A fitted model's guesses for known or invented materials (not simulated directly).

ML-r²SCAN on a learned potential's paths gives rhodium vacancy (V_Rh) diffusion in CdRh2Se4 (space group Fd-3m) (ion charge: 1, path: the easiest) an activation energy for migration of 1.8 eV. ML-r²SCAN on a learned potential's paths gives yttrium vacancy (V_Y) diffusion in tetragonal Y2Ge2O7 (ion charge: 3, path: the easiest) an activation energy for migration of 2.4 eV. ML-HSE06 on a learned potential's paths predicts that S migration by the vacancy mechanism in FrLi3Mn2S4 (space group P21) (path: the easiest) has an activation energy for migration of 1.2 eV. ML-HSE06 on a learned potential's paths gives oxygen vacancy (V_O) diffusion in La9Bi2Te2Br3O13 (space group Cm) (ion charge: -2, path: the easiest) an activation energy for migration of 0.7 eV. ML-r²SCAN on a learned potential's paths predicts that oxygen vacancy (V_O) diffusion in FeNbO4 (space group C2/m) (ion charge: -2, path: the easiest) has an activation energy for migration of 0.7 eV. ML-r²SCAN+rVV10 on a learned potential's paths gives sulfur vacancy (V_S) diffusion in InBS2 (space group R-3m) (ion charge: 2, path: the easiest) an activation energy for migration of 0.8 eV. ML-r²SCAN on a learned potential's paths predicts that platinum vacancy (V_Pt) diffusion in Al3GaSi4Pt8 (space group P42/mmc) (path: the easiest) has an activation energy for migration of 2.0 eV. ML-r²SCAN on a learned potential's paths predicts that germanium vacancy (V_Ge) diffusion in NiIrGe2 (space group Pmc21) (path: the easiest) has an activation energy for migration of 1.0 eV.